Surrogate-model predictions (not calculations).

ML-r²SCAN gives the neutral Vac_Ni defect in Ir9Ni3Ti3Sc (space group P4/mmm) (Ni-rich) an E_f of 2.07 eV. ML-r²SCAN predicts that a neutral W vacancy in ZrW2N4 (space group Pbcn) (W-rich) has an E_f of 3.98 eV. ML-r²SCAN predicts that the neutral Vac_O defect in Ti4CaO9 (space group Pmmn) (O-rich) has an E_f of 5.25 eV. ML-r²SCAN gives a neutral Li vacancy in Li6MgI8 (space group Fm-3m) (Li-rich) an E_f of 3.36 eV.